Estimates, from a fitted model

Columns: ML-estimated volume per atom [Å³]; ML-estimated hardness [GPa]; ML-estimated polycrystalline bulk modulus [GPa]; ML-estimated energy of formation [eV/atom]
Al1 K3 Sb2: 36.5 1.3 17.7 -0.54
Ca1 O3 Tb1: 13.84 6.9 126 -3.44
O8 Re2 Sr1: 16.29 3.0 28.8 -2.04
Li1 N2 Sb1: 12.79 6.9 87 -0.13
Fe<sub>0.75</sub>Cr<sub>0.25</sub>P (space group Pnma, orthorhombic): 11.99 10 174 -0.54
Ge6 Sr1: 21.8 3.2 59 -0.22
Au1 In4 Yb1: 23.8 2.1 62 -0.44
Cd4 K1 N3: 17.05 2.9 77 0.17
Mn4 Na1 P3 S12: 21.5 2.3 34.7 -0.77
CuNiF4: 11.14 3.4 92 -2.09
K8NbSn0.5As5Pb0.5 (space group C2/c): 32.7 1.5 20.4 -0.57
MnNb<sub>3</sub>Se<sub>4.5</sub>Te<sub>1.5</sub> (space group P6<sub>3</sub>22, hexagonal): 21.9 3.6 61 -0.91
Zn<sub>0.8</sub>Fe<sub>0.2</sub>S: 19.82 2.6 71 -0.93
H1 Mn1 O3: 9.48 5.5 64 -1.38
Al4 Nd1 Ni1: 17.87 6.3 92 -0.57
As1 Li1 Ni1 O4: 10.60 5.1 98 -1.72
Ba1 Ca2 Nb3 O10: 13.47 7.1 109 -3.18
B3 Ba3 S9 Tm1: 23.4 2.6 35.6 -1.59
ZrAlCu2: 14.94 4.9 125 -0.40
Ca<sub>1.23</sub>V<sub>0.77</sub>O<sub>3</sub>: 13.32 5.2 77 -3.03
F1 Li4 N1 O1 Sr6: 28.3 1.6 25.1 -1.10
Hg2 Na2 O12 Te3: 13.09 4.0 94 -1.15
Bi1 Na1 O12 Sr2 Ti4: 11.84 7.5 150 -3.04
S9 Se9 Si1 Sn2 Sr12: 26.9 2.7 41.1 -1.88